{"formula": "amorphous Ag33Ge25Te42 (at.%)", "xc": "ML-r²SCAN with HSE06's shift", "remark": "a learned potential made the glass; this method failed a lab check", "predicted Tauc-plot optical bandgap [eV]": 0.5}
{"formula": "amorphous (In2O3)0.408(SiO2)0.465(SnO2)0.127", "xc": "ML-r²SCAN with HSE06's shift", "remark": "a learned potential made the glass; this method failed a lab check", "predicted Tauc-plot optical bandgap [eV]": 3.0}
{"formula": "amorphous Fe59Si24Ge17 oxide", "xc": "ML-r²SCAN with HSE06's shift", "remark": "a learned potential made the glass; this method failed a lab check", "predicted Tauc-plot optical bandgap [eV]": 4.3}
{"formula": "amorphous Ge27Sb26P6S41 (at.%)", "xc": "ML-r²SCAN with HSE06's shift", "remark": "a learned potential made the glass; this method failed a lab check", "predicted Tauc-plot optical bandgap [eV]": 0.7}
{"formula": "amorphous Lu15As23Se62 (at.%)", "xc": "ML-r²SCAN with HSE06's shift", "remark": "a learned potential made the glass; this method failed a lab check", "predicted Tauc-plot optical bandgap [eV]": 1.8}
{"formula": "amorphous La0.54Hf0.3Zr0.16O1.413N0.211", "xc": "ML-r²SCAN with HSE06's shift", "remark": "a learned potential made the glass; this method failed a lab check", "predicted Tauc-plot optical bandgap [eV]": 3.9}
{"formula": "amorphous La0.57Al0.22Ga0.21O1.348N0.101", "xc": "ML-r²SCAN with HSE06's shift", "remark": "a learned potential made the glass; this method failed a lab check", "predicted Tauc-plot optical bandgap [eV]": 4.2}
{"formula": "amorphous Si0.75Y0.21Al0.04O0.823N0.701", "xc": "ML-r²SCAN with HSE06's shift", "remark": "a learned potential made the glass; this method failed a lab check", "predicted Tauc-plot optical bandgap [eV]": 4.8}
{"formula": "amorphous (SnO2)0.659(Ta2O5)0.136(WO3)0.205", "xc": "ML-r²SCAN with HSE06's shift", "remark": "a learned potential made the glass; this method failed a lab check", "predicted Tauc-plot optical bandgap [eV]": 3.8}
{"formula": "amorphous Si14Sb42Se44 (at.%)", "xc": "ML-r²SCAN with HSE06's shift", "remark": "a learned potential made the glass; this method failed a lab check", "predicted Tauc-plot optical bandgap [eV]": 0.8}
{"formula": "amorphous Ga33Zn32Te35 (at.%)", "xc": "ML-r²SCAN with HSE06's shift", "remark": "a learned potential made the glass; this method failed a lab check", "predicted Tauc-plot optical bandgap [eV]": 1.1}
{"formula": "amorphous Si40Al30B30 oxide", "xc": "ML-r²SCAN with HSE06's shift", "remark": "a learned potential made the glass; this method failed a lab check", "predicted Tauc-plot optical bandgap [eV]": 7.0}
{"formula": "amorphous Sn13Se39S48 (at.%)", "xc": "ML-r²SCAN with HSE06's shift", "remark": "a learned potential made the glass; this method failed a lab check", "predicted Tauc-plot optical bandgap [eV]": 1.6}
{"formula": "amorphous (SnO2)0.742(ZrO2)0.183(Sc2O3)0.075", "xc": "ML-r²SCAN with HSE06's shift", "remark": "a learned potential made the glass; this method failed a lab check", "predicted Tauc-plot optical bandgap [eV]": 3.2}
{"formula": "amorphous Se57Ti43 oxide", "xc": "ML-r²SCAN with HSE06's shift", "remark": "a learned potential made the glass; this method failed a lab check", "predicted Tauc-plot optical bandgap [eV]": 4.0}
{"formula": "amorphous Zr19Te28S20H33 (at.%)", "xc": "ML-r²SCAN with HSE06's shift", "remark": "a learned potential made the glass; this method failed a lab check", "predicted Tauc-plot optical bandgap [eV]": 1.6}
{"formula": "amorphous (Ta2O5)0.399(TiO2)0.238(BaO)0.224(WO3)0.14", "xc": "ML-r²SCAN with HSE06's shift", "remark": "a learned potential made the glass; this method failed a lab check", "predicted Tauc-plot optical bandgap [eV]": 4.3}
{"formula": "amorphous Ag31Ge29Te16S24 (at.%)", "xc": "ML-r²SCAN with HSE06's shift", "remark": "a learned potential made the glass; this method failed a lab check", "predicted Tauc-plot optical bandgap [eV]": 0.7}
{"formula": "amorphous Si0.93Nb0.07O1.48N0.37", "xc": "ML-r²SCAN with HSE06's shift", "remark": "a learned potential made the glass; this method failed a lab check", "predicted Tauc-plot optical bandgap [eV]": 4.1}
{"formula": "amorphous Al0.48Si0.34Ca0.18O0.926N0.436", "xc": "ML-r²SCAN with HSE06's shift", "remark": "a learned potential made the glass; this method failed a lab check", "predicted Tauc-plot optical bandgap [eV]": 5.1}
{"formula": "amorphous (La2O3)0.53(Ta2O5)0.47", "xc": "ML-r²SCAN with HSE06's shift", "remark": "a learned potential made the glass; this method failed a lab check", "predicted Tauc-plot optical bandgap [eV]": 5.1}
{"formula": "amorphous Au70Si30 oxide", "xc": "ML-r²SCAN with HSE06's shift", "remark": "a learned potential made the glass; this method failed a lab check", "predicted Tauc-plot optical bandgap [eV]": 3.3}
{"formula": "amorphous Si0.64Nb0.36O1.182N0.665", "xc": "ML-r²SCAN with HSE06's shift", "remark": "a learned potential made the glass; this method failed a lab check", "predicted Tauc-plot optical bandgap [eV]": 3.4}
{"formula": "amorphous (Al2O3)0.423(P2O5)0.378(SiO2)0.198", "xc": "ML-r²SCAN with HSE06's shift", "remark": "a learned potential made the glass; this method failed a lab check", "predicted Tauc-plot optical bandgap [eV]": 7.1}
{"formula": "amorphous Co50B20Al19Na11 oxide", "xc": "ML-r²SCAN with HSE06's shift", "remark": "a learned potential made the glass; this method failed a lab check", "predicted Tauc-plot optical bandgap [eV]": 4.1}
{"formula": "amorphous Hf80B20 oxynitride with 50% N", "xc": "ML-r²SCAN with HSE06's shift", "remark": "a learned potential made the glass; this method failed a lab check", "predicted Tauc-plot optical bandgap [eV]": 3.4}
{"formula": "amorphous Hf14Se86 (at.%)", "xc": "ML-r²SCAN with HSE06's shift", "remark": "a learned potential made the glass; this method failed a lab check", "predicted Tauc-plot optical bandgap [eV]": 1.5}
{"formula": "amorphous Si0.57Zr0.43O1.825N0.117", "xc": "ML-r²SCAN with HSE06's shift", "remark": "a learned potential made the glass; this method failed a lab check", "predicted Tauc-plot optical bandgap [eV]": 5.0}
{"formula": "amorphous (Al2O3)0.389(SiO2)0.292(GeO2)0.264(SrO)0.056", "xc": "ML-r²SCAN with HSE06's shift", "remark": "a learned potential made the glass; this method failed a lab check", "predicted Tauc-plot optical bandgap [eV]": 5.1}
{"formula": "amorphous (SnO2)0.6(ZrO2)0.4", "xc": "ML-r²SCAN with HSE06's shift", "remark": "a learned potential made the glass; this method failed a lab check", "predicted Tauc-plot optical bandgap [eV]": 3.5}
{"formula": "amorphous Hf81Sr12Si7 oxide", "xc": "ML-r²SCAN with HSE06's shift", "remark": "a learned potential made the glass; this method failed a lab check", "predicted Tauc-plot optical bandgap [eV]": 5.6}
{"formula": "amorphous Si0.76B0.24O1.02N0.574", "xc": "ML-r²SCAN with HSE06's shift", "remark": "a learned potential made the glass; this method failed a lab check", "predicted Tauc-plot optical bandgap [eV]": 5.4}